Surrogate-model predictions

We ran surrogate r2SCAN+rVV10 on R-3m PdCoO2(0001) on P63mc CdSe(11-20) (remark: this method failed a lab check: work of separation) and found that its work of separation is 2.13 J m-2.

We ran surrogate r2SCAN+rVV10 on the MgPd(110)/TiTc(111) interface and found that its work of separation is 2.94 J m-2.

When the TaTe₄(110)/TiSi₂(001) (Cmcm) interface is calculated with surrogate r2SCAN+rVV10, the work of separation is 0.73 J m-2.

We ran surrogate r2SCAN+rVV10 on the Hf₅Te₄(110)/MgAg(100) interface and found that its work of separation is 1.17 J m-2.

We ran surrogate r2SCAN+rVV10 on the Ni₂Ge(001)/MgTiO₃(01-12) interface (remark: this method failed a lab check: work of separation) and found that its work of separation is 1.5 J m-2.

When the PtAs₂(110)/NaInSe₂(10-14) interface is calculated with surrogate r2SCAN+rVV10, the work of separation is 0.63 J m-2.

We ran surrogate r2SCAN+rVV10 on the ZrB₂(0001)/Fe(100) interface and found that its work of separation is 5.05 J m-2.

We ran surrogate r2SCAN+rVV10 on the LaRu₂(111)/Co₂MnGa(100) interface and found that its work of separation is 3.31 J m-2.

We ran surrogate r2SCAN+rVV10 on the PdCoO₂(0001)/hexagonal MoTe₂(0001) interface (remark: this method failed a lab check: work of separation) and found that its work of separation is 2.27 J m-2.

When Fd-3m Ge(100) on Pca21 CoAsS(010) is calculated with surrogate r2SCAN+rVV10, the work of separation is 1.69 J m-2.

We ran surrogate r2SCAN+rVV10 on the Mo₃Al₂C(100)/cubic TaN(100) interface and found that its work of separation is 4.01 J m-2.

When the NdTe(100)/Na(100) interface is calculated with surrogate r2SCAN+rVV10, the work of separation is 0.43 J m-2.

When Ta(110) on Co-ended CoSi(111) (FeSi structure) is calculated with surrogate r2SCAN+rVV10 (remark: this method has passed no lab check, and failed one on pairs that react), the work of separation is 4.51 J m-2.

We ran surrogate r2SCAN+rVV10 on the NbSb₂(20-1)/Nb(100) interface and found that its work of separation is 2.87 J m-2.

When the Cu₂MgSiS₄(010)/BaTiF₆(11-20) interface is calculated with surrogate r2SCAN+rVV10, the work of separation is 0.21 J m-2.

When the Li(100)/PdGe(101) interface is calculated with surrogate r2SCAN+rVV10, the work of separation is 2.1 J m-2.

We ran surrogate r2SCAN+rVV10 on the ZrGe₂(001)/RbI(100) interface (remark: this method failed a lab check: work of separation) and found that its work of separation is 0.4 J m-2.

When P41212 Ti5Si4(001) on Pm-3m NbIr3(110) is calculated with surrogate r2SCAN+rVV10, the work of separation is 5.05 J m-2.

We ran surrogate r2SCAN+rVV10 on the Ag₃PS₄(100)/Li₃Sb(110) interface and found that its work of separation is 1.19 J m-2.

When the RbCl(100)/CrN(100) interface is calculated with surrogate r2SCAN+rVV10, the work of separation is 0.45 J m-2.

We ran surrogate r2SCAN+rVV10 on the bcc W(110)/NbGa₃(112) interface and found that its work of separation is 4.47 J m-2.

We ran surrogate r2SCAN+rVV10 on the Ti(0001)/V₂C(110) interface and found that its work of separation is 4.82 J m-2.

We ran surrogate r2SCAN+rVV10 on a film of Ce(111) on TiC(001) (rock salt type) (remark: this method has passed no lab check, and failed one on pairs that react) and found that its work of separation is 2.63 J m-2.

When Pm-3m HfRu(110) on I4/mmm Sr3Ti2O7(001) is calculated with surrogate r2SCAN+rVV10 (remark: this method failed a lab check: work of separation), the work of separation is 1.32 J m-2.